Rough figures, taken from calculations and perturbed at random

formula & space group & case & theory & (-2/-3) defect level above the top of the valence band [eV] \\
\hline
ordered Hf$_{0.5}$Zr$_{0.5}$O$_2$ & Pc & magnesium–titanium complex (MgHf–TiHf), alloy in an ordered configuration & approximate HSE & 4.27 \\